Estimates, from a fitted model

Columns: ML-estimated highest phonon frequency [cm⁻¹]; ML-estimated atomic volume [Å³]
Sr₂NaClO₆: 904, 13.13
YTaSnO6: 805, 12.49
Te₂Cl₆Pt (C2/c): 346, 27.4
Ca₂KHWO₆: 1651, 14.33
Pb0.4Sn0.32Al0.08In0.2Te: 108, 32.2
ZnSiSb₂: 354, 27.0
RbAlH2CO5: 3039, 11.43
BaSc₂(SeO₃)₄: 892, 15.55
Zn(CP)₂: 1658, 20.2
SrAlCH: 1603, 14.74
Ba₀.₇Pb₀.₃S: 252, 30.0
In₀.₄₈Ga₀.₅₂As: 255, 25.0
CsFe₂Cl₅: 330, 26.1
SrAsO3: 836, 15.14
Eu₀.₉Ba₀.₁O: 279, 17.50
Pb₀.₄Sn₀.₄Ga₀.₁₄In₀.₀₆Te: 77.3, 31.9
lanthanum(II) fluoride (LaF₂): 338, 16.81
Bi₂Te₀.₉S₂.₁: 237, 28.1
Zn₄Ge₇WO₂₀: 939, 12.64
Sr3Ti1.61Al0.39O6.75: 760, 13.11
TiP₂O₃Br₈ (P-1): 1012, 27.6
Ca₁₁Cd₂Ge₂O₁₇: 666, 13.55
O4PRb3: 1024, 18.55
K₀.₉₂Na₀.₀₈MnF₃: 450, 14.65